Surrogate-model predictions

Sr(111) on Li3PO4(010) (lithiophosphate structure)
functional: surrogate r²SCAN+rVV10
remark: this method failed a lab check: a work of adhesion's change between two substrates
work of separation: 0.44 J/m²

Mo₃Al₂C(100) on a LaOBr(001) substrate
functional: surrogate r²SCAN+rVV10
remark: this method failed a lab check: work of separation
work of separation: 0.49 J/m²

tetragonal BaTiO₃(100) on a TlBiTe₂(011̄2) substrate
functional: surrogate r²SCAN+rVV10
work of separation: 0.39 J/m²

Pnma Ir3Si4(100) on R-3 La4Ti3O12(0001)
functional: surrogate r²SCAN+rVV10
remark: this method failed a lab check: work of separation
work of separation: 1.26 J/m²

Lu(0001) on an YPd₃(100) substrate
functional: surrogate r²SCAN+rVV10
work of separation: 4.5 J/m²

KTbS₂(101̄4) on a GaAs(110) substrate
functional: surrogate r²SCAN+rVV10
work of separation: 0.52 J/m²

Pd₅B₂(100) on a Pd₄S(110) substrate
functional: surrogate r²SCAN+rVV10
work of separation: 3.41 J/m²

Rh(111) on a RuAl(100) substrate
functional: surrogate r²SCAN+rVV10
work of separation: 4.96 J/m²

Pm-3m HoHg(110) on P63/mmc Ti2GaN(0001)
functional: surrogate r²SCAN+rVV10
work of separation: 3.14 J/m²

Fd-3m LaRh2(110) on Pm-3n Nb3Te(110)
functional: surrogate r²SCAN+rVV10
work of separation: 5.26 J/m²

LaCuOS(102) on a ZnGeAs₂(110) substrate
functional: surrogate r²SCAN+rVV10
work of separation: 0.96 J/m²

YGe(111) on a LaBi(100) substrate
functional: surrogate r²SCAN+rVV10
work of separation: 1.27 J/m²